Calculated results with some random noise added

Formula; Symmetry; Case; Functional; Remark; Result
wurtzite gallium nitride; -; V_N–V_Ga pair; approximate HSE06; a lower state of v_Ga–v_N(+2) may be missing; trap level E_t − E_v (+2/+1) 0.82 eV
corundum (alumina); -; Si_Al–C_Al pair; approximate HSE06; -; trap level E_t − E_v (+1/0) 5.41 eV
rhombohedral LaAlO3; R-3c; Mg on Al's site next to Sr on La's site; approximate HSE06; the host may rearrange around Mg_Al–Sr_La(+1); trap level E_t − E_v (+1/0) 0.72 eV
C-type scandium oxide; -; H_i–Mg_Sc pair; approximate HSE06; -; trap level E_t − E_v (0/−2) 4.04 eV
monoclinic zirconia; -; H_i–Sc_Zr pair; approximate HSE06; -; trap level E_t − E_v (0/−2) 3.94 eV
monoclinic hafnium oxide; P21/c, No. 14; N_i–F_O pair; approximate HSE06; "F_O–N_i(-2) can rearrange into a lower defect; F_O–N_i can rearrange into a lower defect"; trap level E_t − E_v (0/−2) 3.48 eV
HfZrO4; Pc; vacancy of O next to a vacancy of O, an ordered alloy; approximate HSE06; -; trap level E_t − E_v (+2/+1) 4.17 eV
2H-aluminum nitride; -; H_i–V_N pair; approximate HSE06; at or just beyond a band edge in HSE06; trap level E_t − E_v (−2/−3) 6.21 eV
low quartz (silica); -; Zr_Si–N_O pair; approximate HSE06; -; trap level E_t − E_v (0/−1) 3.6 eV
germanium-I; -; O_i–V_Ge pair; approximate HSE06; -; trap level E_t − E_v (−1/−2) 0.82 eV
4H-silicon carbide; -; V_Si–O_C pair; approximate HSE06; -; trap level E_t − E_v (0/−1) 1.76 eV
cubic gallium arsenide; -; Te_As–N_As pair; approximate HSE06; "the host may rearrange around N_As–Te_As(-1); at or just beyond a band edge in HSE06"; trap level E_t − E_v (+1/−1) 1.23 eV
carbon; Fd-3m, No. 227; O_C–Ge_C pair; approximate HSE06; -; trap level E_t − E_v (+1/0) 1.63 eV